# Estimates from a network trained on simulations

| Formula | Space group | System | Functional | Remark | Result |
|---|---|---|---|---|---|
| Ca | Im-3m | dilute Ba solute | ML-r²SCAN | - | E_sol relative to the pure solute element 0.68 eV |
| NaSr4Ga2B8O18I3 | P42nm | - | ML-r²SCAN | - | static dielectric constant κ 7.7 |
| amorphous Hf75Pb15Al10 oxynitride with 40% N | - | - | ML-r2SCAN with HSE06's shift | a learned potential made the glass; this method failed a lab check | estimated optical band gap E_g from the Tauc plot 3.14 eV |
| TiNb2HgC2 | P63/mmc | - | ML-r²SCAN | - | formation energy from the elements -0.64 eV atom⁻¹ |
| F-43m InP(110) on P-3m1 SnSe2(0001) | - | - | ML-r2SCAN+rVV10 with HSE06 band edges | - | valence band offset ΔE_v (positive if lower in the substrate) 0.57 eV |
| R-3m Th3N4(01-15) on P3121 Te(10-10) | - | - | ML-r2SCAN+rVV10 with HSE06 band edges | - | valence band offset ΔE_v (positive if lower in the substrate) -0.52 eV |
| In0.3125Al0.6875As0.9375P0.0625/MgS on In0.1875Ga0.8125As(001) | - | - | ML-HSE06 + SOC | this method failed a lab check | valence band offset ΔE_v (positive if lower in the second layer) 2.30 eV |
| Mg3ZnSi3As6Te(0001) slab | R3 | - | ML-r²SCAN | - | IP 5.26 eV |
| film of P63/mmc V2AlC(0001) on I4/mmm K2HgO2(001) | - | - | ML-r2SCAN+rVV10 with HSE06 band edges | this method failed a lab check | n-type SBH 2.58 eV |
| MgZnO (Mg fraction 0.125)/InGaN (In fraction 0.0625), strained to AlN (10−10) | - | - | ML-HSE06 + SOC | this method failed a lab check | valence band offset ΔE_v (positive if lower in the second layer) -0.12 eV |
| IrO2/Cd2SeTe(001) stack | - | - | ML-r²SCAN | - | γ_int -0.13 J m-2 |
| Na2HI | Pmm2 | - | ML-r2SCAN+rVV10 | - | bulk modulus B_0 19.4 GPa |